Estimated by a model fitted to DFT

crystal  symmetry  system  theory  result
InGaZnO4 (IGZO)  P2/m  Hf_Zn–Vac_O complex, long-range-ordered alloy  surrogate HSE06  E_bind for neutral defects (energy released on pairing) -0.2 eV
molybdenite (molybdenum disulfide)  P63/mmc  Ga_Mo–Mo_i complex  ML-HSE06  E_bind for n-type limit, EF = Ec (energy released on pairing) 2.11 eV